## Cr3 Ni3 O24 Sb4 Sc6 (Pnma, no. 62)
ML-B3LYP results
clamped-ion dielectric permittivity ε(∞): 4.60

## As1 C1 Cl3 F16 O1 (P21/c, no. 14)
ML-HSE06 results
clamped-ion dielectric permittivity ε(∞): 2.07

## Cu3 Mn1 S4 (P-43m, no. 215)
ML-r2SCAN results
clamped-ion dielectric permittivity ε(∞): 9.0

## Co3 O24 Pb6 W4 Zn3 (C2, no. 5)
ML-HSE06 results
clamped-ion dielectric permittivity ε(∞): 5.27

## Cu2 F6 Mg1 (P21/m, no. 11)
ML-r2SCAN and HSE06 results
clamped-ion dielectric permittivity ε(∞): 2.26

## TlCuSbAsO7 (Pc)
ML-r2SCAN results
electronic dielectric permittivity ε_el (r2SCAN meta-GGA): 5.44

## MnH2C6O4S (C2/c, no. 15)
ML-HSE06 results
clamped-ion dielectric permittivity ε(∞): 2.97

## Br2 Ca1 Cl1 K1 (Cmcm, no. 63)
ML-r2SCAN results
electronic dielectric permittivity ε_el (r2SCAN meta-GGA): 2.77

## Al2TeO6 (P42/mnm)
ML-PBEsol+U results
clamped-ion dielectric permittivity ε(∞): 3.84

## F10 Mg3 Sr2 (C2/m, no. 12)
ML-HSE06 results
clamped-ion dielectric permittivity ε(∞): 2.06

## Li2MgTi6PbO15 (R-3m)
ML-HSE06 results
clamped-ion dielectric permittivity ε(∞): 4.90

## Cu1 Li2 S4 V1 (I-42m, no. 121)
ML-r2SCAN results
electronic dielectric permittivity ε_el (r2SCAN meta-GGA): 6.63

## As1 Mg2 O6 V1 (R3, no. 146)
ML-r2SCAN+U and HSE06 results
clamped-ion dielectric permittivity ε(∞): 3.93

## Na1 Pd1 S3 Sb1 (P212121, no. 19)
ML-r2SCAN results
electronic dielectric permittivity ε_el (r2SCAN meta-GGA): 8.1

## Cd1 Hg1 Mg1 O2 S1 (P-1, no. 2)
ML-r2SCAN results
clamped-ion dielectric permittivity ε(∞): 5.06

## B1 Cd2 Ga1 O5 (P4bm, no. 100)
ML-r2SCAN results
clamped-ion dielectric permittivity ε(∞): 3.81

## F4 Ni1 Sr1 (P21, no. 4)
ML-HSE06 results
clamped-ion dielectric permittivity ε(∞): 2.30

## O3 Sb1 Sc1 (Pnma, no. 62)
ML-HSE06, on the structure from r2SCAN results
high-frequency dielectric constant (HSE06): 5.19

## Bi1 Gd3 O7 (Cmcm, no. 63)
ML-HSE06 results
clamped-ion dielectric permittivity ε(∞): 4.30

## As2 Se6 Zn3 (F-43m, no. 216)
ML-r2SCAN and r2SCAN+rVV10 results
clamped-ion dielectric permittivity ε(∞): 7.71

## O6 Sr1 V2 (C2/c, no. 15)
ML-HSE06 results
clamped-ion dielectric permittivity ε(∞): 2.97

## Ba3GaN3 (P63/m)
ML-r2SCAN results
clamped-ion dielectric permittivity ε(∞): 6.71

## RaCdF4 (Cmc21)
ML-r2SCAN results
electronic dielectric permittivity ε_el (r2SCAN meta-GGA): 2.47

## Fe1 O6 Sm1 Zn3 (R3m, no. 160)
ML-HSE06 results
clamped-ion dielectric permittivity ε(∞): 4.05